Machine-learning estimates, not calculations

* α-BeO, complex formed by a La-for-Be substitution and a Nb-for-Be substitution (La(Be)–Nb(Be)): ML-HSE06 complex binding energy for (La(Be)-Nb(Be)) (q = -2) from La(Be) (q = -1) + Nb(Be) (q = -1) (positive if bound) 1.96 eV
* diamond-cubic Ge [Fd-3m], complex formed by K on a lattice site and Si on a lattice site (K(Ge)–Si(Ge)): surrogate HSE06 complex binding energy for (K(Ge)-Si(Ge)) (q = -1) from K(Ge) (q = -1) + Si(Ge) (q = 0) (positive if bound) 0.32 eV
* AlAs [F-43m], Br migration by the interstitial mechanism, zinc-blende, charge -1: ML-predicted r²SCAN migration barrier 1.1 eV
* theta-Al₂O₃, complex formed by a B-for-Al substitution and a F-for-O substitution (B(Al)–F(O)): estimated HSE06 complex binding energy for (B(Al)-F(O)) (q = +1) from B(Al) (q = 0) + F(O) (q = +1) (positive if bound) 0.55 eV
* zinc-blende SiGe [F-43m], P on Ge's site next to S on Ge's site, an ordered alloy: ML-estimated HSE06 complex binding energy for p-type limit, EF = Ev (positive if bound) -0.57 eV
* 4H-SiC [P6₃mc], V(Si)-mediated Zn(Si) diffusion, net charge 0: ML-predicted HSE06 migration barrier 5.38 eV
* GeO2 [P3121], Bi migration by the interstitial mechanism, α-quartz, charge +1: surrogate HSE06 migration barrier 0.85 eV
* alpha-quartz SiO2 [P3221], Mg on Si's site next to a vacancy of Si: ML-HSE06 complex binding energy for (Mg(Si)-V(Si)) (q = -4) from Mg(Si) (q = -2) + V(Si) (q = -2) (positive if bound) -1.12 eV
* baddeleyite-type HfO₂, complex formed by a Sc-for-Hf substitution and a K interstitial defect (Sc(Hf)–Kᵢ): ML-HSE06 complex binding energy for n-type limit, EF = Ec (positive if bound) 0.24 eV
* wurtzite AlN [P63mc], Sn on Al's site next to interstitial vanadium (V, which isn't a vacancy): surrogate HSE06 complex binding energy for (Sn(Al)-vanadiumᵢ) (q = +3) from Sn(Al) (q = +1) + vanadiumᵢ (q = +2) (positive if bound) -1.07 eV
* zinc blende CdTe [F-43m], V(Cd)-mediated Y(Cd) diffusion, singly negative: ML-estimated r²SCAN migration barrier 1.25 eV
* SnO [P4/nmm], Zr migration by the interstitial mechanism, tetragonal, charge +4: ML-estimated HSE06 migration barrier 1.26 eV
* monoclinic ZrO₂, complex formed by a Nb-for-Zr substitution and a S-for-O substitution (Nb(Zr)–S(O)): ML-estimated HSE06 complex binding energy for n-type limit, EF = Ec (positive if bound) 0.45 eV
* Si2N2O [Cmc21], vacancy of Si next to interstitial H: ML-HSE06 complex binding energy for (V(Si)-Hᵢ) (q = +1) from V(Si) (q = 0) + Hᵢ (q = +1) (positive if bound) 2.05 eV
* cubic Y₂O₃ [Ia-3], complex formed by a Ge-for-Y substitution and a Nb-for-Y substitution (Ge(Y)–Nb(Y)): ML-estimated HSE06 complex binding energy for n-type limit, EF = Ec (positive if bound) 0.75 eV
* zinc blende ZnTe [F-43m], V(Zn)-mediated Mn(Zn) diffusion, singly positive: estimated r²SCAN migration barrier 1.56 eV
* HfZrO4 [Pc], Zn on Zr's site next to a vacancy of Hf, an ordered alloy: estimated HSE06 (remark: shallow levels aren't counted) ε(4-/6-) − Ev 2.33 eV
* CuAu-I ordered InGaAs₂, complex formed by a Ca-for-Ga substitution and a Te-for-As substitution (Ca(Ga)–Te(As)), modeled as an ordered alloy: ML-estimated HSE06 complex binding energy for n-type limit, EF = Ec (positive if bound) 0.39 eV
* β-Si₃N₄, complex formed by a Fe-for-Si substitution and a Mg-for-Si substitution (Fe(Si)–Mg(Si)): ML-estimated HSE06 complex binding energy for (Fe(Si)-Mg(Si)) (q = +1) from Fe(Si) (q = +1) + Mg(Si) (q = 0) (positive if bound) 0.9 eV
* rock salt TaC [Fm-3m], V(C)-mediated Mg(C) diffusion: ML-r²SCAN migration barrier 4.31 eV
* diamond cubic Si, complex formed by F on a lattice site and K on a lattice site (F(Si)–K(Si)): ML-estimated HSE06 (remark: shallow levels aren't counted) ε(+/0) − Ev 0.7 eV
* zinc blende ZnS [F-43m], diffusion of interstitial Zr, doubly positive: ML-predicted r²SCAN migration barrier 1.3 eV
* InGaZnO₄ [P2/m], complex formed by a N-for-O substitution and a Sc-for-In substitution (N(O)–Sc(In)), modeled as an ordered alloy: surrogate HSE06 complex binding energy for (N(O)-Sc(In)) (q = +5) from N(O) (q = +5) + Sc(In) (q = 0) (positive if bound) 0.04 eV
* HfSiO₄ [I4₁/amd], complex formed by a Cl-for-O substitution and a Zn-for-Si substitution (Cl(O)–Zn(Si)): ML-estimated HSE06 (remark: shallow levels aren't counted) ε(2+/+) − Ev 0.43 eV